Machine-learned estimates follow: all values approximate what the named method would give, and none is a calculation or measurement. Some random noise has been added.

Next is the Na_i defect at the boundary between Ge(001) and a film of Li (remark: an idealized interface), where estimated r2SCAN puts the bulk-to-interface transfer energy (dopant energy at the best interface site minus that in the semiconductor) at -0.6 eV.
The estimated r2SCAN number for the interface segregation energy of one Au atom in an interstitial position at the plane of contact between Pt and SiGe(110) (remark: an idealized interface) is -2.63 eV.
Entry for the Sb_Si substitutional defect at the plane of contact between Rh2Si and Si(111) (remark: an idealized interface): estimated r2SCAN bulk-to-interface transfer energy (dopant energy at the best interface site minus that in the semiconductor) = -1.0 eV.
This section concerns one Ni atom in an interstitial position sitting between the Er3Si5 film and the Si(110) surface (remark: an idealized interface), whose segregation energy (final minus initial energy as the dopant leaves the semiconductor interior for the best interface site) in estimated r2SCAN is -2.5 eV.
The predicted incremental interstitial binding energy for Co at an interstitial site attached to a vacancy decorated with two Bi on adjacent substitutional sites in germanium (remark: all defects neutral), using estimated HSE06, is about 1.8 eV.
For a system consisting of Si-ended La2SiO5(010) (X1 oxyorthosilicate structure) covered first with 4.0e14 C atoms per square centimetre and then with Cu(111) (remark: this method failed a lab check: a work of adhesion's change between two substrates), the estimated r2SCAN+rVV10 relaxed separation work is 0.93 J/m².
Estimated separation energy per unit area (after relaxation, impurity kept on the side that minimizes the energy) for Ti-ended Ti5Si3(0001) (Mn5Si3 structure) coated with In(101), with Ti at 7.0 atoms per nm² at the boundary (remark: not checked against measurements) (estimated r2SCAN): 2.7 J/m2.
Estimated r2SCAN predicts the dopant segregation energy (best interface site relative to the semiconductor interior, negative if the interface is preferred) for a single S interstitial at an interface site in the Mo/Ge(110) stack (remark: an idealized interface) to be -1.8 eV.
Modelling one F atom in an interstitial position at the buried interface of Nb (bcc)-covered Si(110) (remark: an idealized interface) with estimated r2SCAN, one finds that the best-site segregation energy is about -1.1 eV.
With exchange and correlation described by estimated r2SCAN, the best-site segregation energy for interstitial Cr at the buried interface of NiSi-covered SiGe(110) (remark: an idealized interface) is about -1.9 eV.
The short answer is that the estimated HSE06 neutral-pair binding energy (positive when the pair is more stable than its separate neutral parts) for C occupying one N site next to interstitial Li in cubic BN is 4.45 eV.
For the In-on-Si substitution placed at the CuSe2-on-Si(001) interface (remark: an idealized interface), estimated r2SCAN gives the segregation energy (best interface site versus semiconductor bulk, negative values favour pile-up) as -2.02 eV.
Our estimated r2SCAN+rVV10 estimate of the separation energy per unit area (after relaxation, impurity kept on the side that minimizes the energy) for the interface between Pt(001) and β-silicon nitride-type Si3N4(0001) containing F at 0.25 monolayer coverage (remark: this method failed its lab check) is 1.3 J/m2.
